Crystal & Functional & Remark & Young's modulus [GPa] \\
\hline
melt-quenched amorphous lanthanum boron silicon oxynitride (La₀.₅₄B₀.₂₅Si₀.₂₁O₀.₇₀₅N₀.₆) & ML-r²SCAN+rVV10 & a learned potential made the glass & 81 \\
amorphous As52Sb18Se30 & ML-r²SCAN+rVV10 & a learned potential made the glass & 22 \\
amorphous Y85Ti15 oxide & ML-r²SCAN+rVV10 & a learned potential made the glass & 116 \\
amorphous Ge9Ga11Te63Se17 & ML-r²SCAN+rVV10 & a learned potential made the glass & 21 \\
amorphous Al52La48 oxynitride with 29% N & ML-r²SCAN+rVV10 & a learned potential made the glass & 101 \\
amorphous Ge17Te57S26 & ML-r²SCAN+rVV10 & a learned potential made the glass & 18 \\
amorphous Si73Sr19Ge8 oxynitride with 26% N & ML-r²SCAN+rVV10 & a learned potential made the glass & 89 \\
melt-quenched amorphous S₀.₅₁Se₀.₄₉ & ML-r²SCAN+rVV10 & a learned potential made the glass & 11 \\
a-Ga₀.₇₁B₀.₂₃Ta₀.₀₆ & ML-r2SCAN & a learned potential made the glass; the modulus is about 15% above a fully relaxed glass's & 94 \\
amorphous Fe51Co35B8Al6 & ML-r2SCAN & a learned potential made the glass; the modulus is about 15% above a fully relaxed glass's & 156 \\
amorphous Ga58Ge30In12 oxide & ML-r²SCAN+rVV10 & a learned potential made the glass & 99 \\
a-Ni₀.₄₆B₀.₃₂Zr₀.₂₂ & ML-r2SCAN & a learned potential made the glass; the modulus is about 15% above a fully relaxed glass's & 160 \\
melt-quenched amorphous S₀.₅₄Ga₀.₄₂Sb₀.₀₄ & ML-r²SCAN+rVV10 & a learned potential made the glass & 49 \\
amorphous Si46Ta44Ti10 oxide & ML-r²SCAN+rVV10 & a learned potential made the glass & 75 \\
amorphous Si82Nb18 oxide & ML-r²SCAN+rVV10 & a learned potential made the glass & 61 \\
melt-quenched amorphous Ni₀.₈₇H₀.₁₃ (2.223 g/cc) & ML-r²SCAN+rVV10 & a learned potential made the glass & 143 \\
melt-quenched amorphous Ga₀.₈₁P₀.₁₃B₀.₀₆Ox & ML-r²SCAN+rVV10 & a learned potential made the glass & 93 \\
melt-quenched amorphous Ga₀.₄₁S₀.₃Si₀.₂₉ & ML-r²SCAN+rVV10 & a learned potential made the glass & 79 \\
melt-quenched amorphous Se₀.₇₂Te₀.₁₆Si₀.₁₂ & ML-r²SCAN+rVV10 & a learned potential made the glass & 13 \\
a-Co₀.₅₃Fe₀.₂₆Zr₀.₁₈B₀.₀₃ & ML-r2SCAN & a learned potential made the glass; the modulus is about 15% above a fully relaxed glass's & 133 \\
melt-quenched amorphous In₀.₇₇Zn₀.₁₈W₀.₀₅Ox & ML-r²SCAN+rVV10 & a learned potential made the glass & 103 \\
melt-quenched amorphous silicon boron oxynitride (Si₀.₉₂B₀.₀₈O₁.₃₀₇N₀.₄₃₆) & ML-r²SCAN+rVV10 & a learned potential made the glass & 99 \\
melt-quenched amorphous Si₀.₆₅La₀.₂₁P₀.₁₄Ox & ML-r²SCAN+rVV10 & a learned potential made the glass & 61 \\
melt-quenched amorphous Sn₀.₅₈Nb₀.₂₈W₀.₁₄Ox & ML-r²SCAN+rVV10 & a learned potential made the glass & 93 \\